Estimates, from a fitted model

# ML-estimated bulk modulus [GPa]; ML-estimated ΔH_f [eV/atom]; ML-estimated atomic volume Ω [Å³]; ML-estimated linear thermal expansion coefficient [×10⁻⁶ K⁻¹]; ML-estimated melting point T_m [K]
InFeF6 19.0 -2.67 13.9 22 1000
R-3m Si0.15P0.85 43.9 -0.11 18.8 11 960
Ni2Mo2H4WO13 65 -1.65 11.2 14 1000
P-1 Ce2Ti5O13 144 -3.46 12.1 9 2000
K0.11Na1.89MgC2O6 67 -2.12 10.7 20 1100
RbGaC1.96Cl0.04N2 23.5 -0.18 21 22 740
NaEuBeH5 31.4 -0.41 11.6 21 870
C2/c La2(SeO4)3 61 -1.85 14.7 13 1100